ML-r2SCAN+rVV10 predicts that Cs₃AsAu₂Se₃O₃ in No. 2 has an elastic constant (C11) of 32 GPa. ML-DFT-r2SCAN gives Sc2HfIr3Ga3 in Amm2 an elastic constant (C11) of 229 GPa. ML-DFT-r2SCAN predicts that GaZnRuZr in No. 216 has an elastic constant (C11) of 170 GPa. ML-DFT-r2SCAN gives EuB2GeF8 in P-1 an elastic constant (C11) of 51 GPa. ML-DFT-r2SCAN gives SrCa₂LaP₈Rh₂ in No. 160 an elastic constant (C11) of 149 GPa. ML-DFT-r2SCAN gives Mg₆YSr₂ in No. 191 an elastic constant (C11) of 55 GPa. ML-r2SCAN+U gives SnPdCoO₆ in No. 102 an elastic constant (C11) of 252 GPa. ML-DFT-r2SCAN gives InScCa₂Te₂As in No. 127 an elastic constant (C11) of 88 GPa. ML-r2SCAN+U gives GaTaO4 in Cm an elastic constant (C11) of 299 GPa. ML-r2SCAN+rVV10 gives C8H4O8Ca2 in P-1 an elastic constant (C11) of 83 GPa. ML-r2SCAN+rVV10 gives Cu₃La₈Te₂Se₅ in No. 10 an elastic constant (C11) of 99 GPa. ML-DFT-r2SCAN predicts that Al₄Au₃PdCa₂ in No. 115 has an elastic constant (C11) of 125 GPa. ML-r2SCAN+U gives CaNiVO₉P₂ in No. 62 an elastic constant (C11) of 177 GPa. ML-DFT-r2SCAN predicts that IrIn₂Pd₄Zn in No. 166 has an elastic constant (C11) of 242 GPa. ML-r2SCAN+rVV10 predicts that ScSeF in No. 59 has an elastic constant (C11) of 143 GPa. ML-DFT-r2SCAN predicts that CrNb₃C₁₆ in No. 58 has an elastic constant (C11) of 471 GPa.